A fitted model's guesses for materials that may not exist (not simulated directly).

Crystal & Symmetry & Functional & Remark & Result \\
\hline
ZnGeSb2 & Pna21 & ML-DFT-HSE06 & - & estimated band gap 0.58 eV \\
Sb$_{0.25}$Se$_{0.47}$S$_{0.28}$ glass & - & ML-r2SCAN+D3 & a learned potential made the glass & formation energy -0.07 eV/atom \\
Al6 Ir1 Re3 Sn6 W2 (110) & Cmm2 & ML-DFT (LDA) & - & surface energy 1.76 J/m² \\
Co2 Cr5 Ni4 S2 Sb5 Sr2 & I$\bar{4}$m2 & ML-DFT-r2SCAN & - & energy of formation -0.51 eV per atom \\
film of Bi$_{3}$Si on a-Al$_{2}$O$_{3}$ & - & ML-DFT-r2SCAN & a learned potential made the glass; this method failed a lab check & effective work function 4.32 eV \\
amorphous As68Te32 & - & ML-r2SCAN+rVV10 & a learned potential made the glass & density 5.17 g/cm³ \\
Ba4 Ga2 O1 (10$\bar{1}$) & P2$_{1}$/m & an ML model of the study of adsorption in HSE06 (starting from r2SCAN's structures) & - & adsorption energy of CO by HSE06 -1.12 eV \\
melt-quenched amorphous Nb$_2$O$_5$-Ta$_2$O$_5$-Bi$_2$O$_3$ (molar ratio 37:36:27) & - & ML-r2SCAN with HSE06's shift & a learned potential made the glass; this method failed a lab check & estimated Tauc gap 4.06 eV \\